{"compound": "Sr7MnGa2Ag3S9F7", "space_group": "Cmce", "system": "(310) surface, from the bulk band edges", "method": "ML-HSE06", "VBM depth below vacuum [eV]": 5.0}
{"compound": "NaZn(SO4)F", "space_group": "#4", "method": "ML-r2SCAN", "remark": "without LO-TO splitting", "highest phonon wavenumber at q = 0 (without LO–TO splitting) [cm⁻¹]": 1195}
{"compound": "R-3m RbHoS2(10-14) on Fm-3m K2S(110)", "method": "ML-r2SCAN+rVV10 with HSE06 band edges", "remark": "4f levels left out", "valence band step from K2S to RbHoS2 [eV]": 0.1}
{"compound": "Mg6Zn16AgRu", "space_group": "#156", "method": "ML-r2SCAN", "predicted energy band gap [eV]": 0.0}
{"compound": "CuMgAlTe3 (010) surface", "space_group": "#7", "system": "from the bulk band edges", "method": "ML-r2SCAN+rVV10", "VBM depth below vacuum [eV]": 5.1}
{"compound": "FeCuY (10-12) surface", "space_group": "#194", "method": "ML-r2SCAN", "electron work function [eV]": 3.4}
{"compound": "AuCuIn2S4", "space_group": "#121", "system": "In antisite on the Cu site", "method": "ML-r2SCAN with HSE06 band edges", "remark": "further charges may be stable", "(+1/0) level relative to the valence band maximum [eV]": 0.8}
{"compound": "AgFeO2 (10-10) surface", "space_group": "#194", "method": "ML-r2SCAN+U", "surface energy per unit area [J m⁻²]": 0.8}
{"compound": "Ta2FeNiSn2", "space_group": "#122", "method": "ML-r2SCAN", "hole effective mass m_h* [m₀]": 1.7}
{"compound": "Hf12Sc4Ta4InPC17", "space_group": "#87", "method": "ML-r2SCAN+rVV10", "bulk modulus B [GPa]": 209}
{"compound": "Ag2HgSiTeS3", "space_group": "#8", "method": "ML-r2SCAN", "electronic contribution to the dielectric constant from r2SCAN": 7.9}
{"compound": "AlN(11-20)/Cs2SnCl6(100) interface", "method": "ML-r2SCAN+rVV10 with HSE06 band edges", "valence band step from Cs2SnCl6 to AlN [eV]": 1.6}
{"compound": "Ti2Al2Co7Au22", "space_group": "#108", "method": "ML-r2SCAN", "predicted energy band gap [eV]": 0.0}
{"compound": "SrF2(110)/Cu3VSe4(110) interface", "method": "ML-r2SCAN+rVV10 with HSE06 band edges", "valence band step from Cu3VSe4 to SrF2 [eV]": -4.6}
{"compound": "LiCdPuSe4", "space_group": "#82", "method": "ML-r2SCAN+rVV10", "rigidity modulus [GPa]": 12}
{"compound": "PdPb2 on InGaP2(001)", "method": "ML-r2SCAN", "specific interface energy γ_i [J m⁻²]": 0.6}
{"compound": "Y4AlGe8 (011) surface", "space_group": "#25", "method": "ML-RPBE", "adsorption energy of atomic oxygen at the GGA-RPBE level [eV]": -1.2}
{"compound": "amorphous Si0.37Se0.51S0.12", "method": "ML-r2SCAN+rVV10", "remark": "a learned potential made the glass", "Young's modulus E [GPa]": 16}
{"compound": "RaS3O9", "space_group": "#44", "method": "ML-GW (G0W0@r2SCAN)", "predicted energy band gap [eV]": 6.9}
{"compound": "ordered K1.5Na0.5HfSe3", "space_group": "#12", "system": "Hf vacancy, at the allowed chemical potentials that minimize its formation energy", "method": "ML-r2SCAN with HSE06 band edges", "remark": "further charges may be stable", "energy of defect formation with the Fermi level at the gap centre [eV]": 1.7}
{"compound": "Ag2GeSeS2", "space_group": "#36", "system": "substitutional Pd on the Ag site", "method": "an ML model of the study of a defect (r2SCAN, against HSE06's band edges)", "remark": "further charges may be stable", "defect formation energy E_f (E_F at midgap, most favorable chemical potentials) [eV]": 1.0}
{"compound": "ScCu on CdZnTe2(001)", "method": "ML-r2SCAN with HSE06 band edges", "remark": "this method failed a lab check", "E_c − E_F at the interface [eV]": 0.4}
{"compound": "SnTe(110)/Ca4P2O(001) interface", "method": "ML-r2SCAN+rVV10 with HSE06 band edges", "valence band step from Ca4P2O to SnTe [eV]": 1.1}
{"compound": "SiO2(100) (P41212)/MgSb2O6(001) interface, fit 3", "method": "ML-r2SCAN+rVV10 with HSE06 band edges", "valence band step from MgSb2O6 to SiO2 [eV]": -0.7}